{"compound": "cubic Ti₂Mn₆VGe₂Pt", "space_group": "Fm3̄m, #225", "method": "ML-HSE06", "estimated band gap E_g [eV]": 0.00}
{"compound": "orthorhombic In₄CrSe₇", "space_group": "Pmn2₁, #31", "method": "ML-HSE06", "estimated band gap E_g [eV]": 1.15}
{"compound": "Cd5Al4S11", "space_group": "C2", "method": "ML-HSE06", "estimated band gap E_g [eV]": 3.27}
{"compound": "triclinic Sr₄RbKB₂O₆F₄", "space_group": "P1̄, #2", "method": "ML-HSE06", "estimated band gap E_g [eV]": 5.73}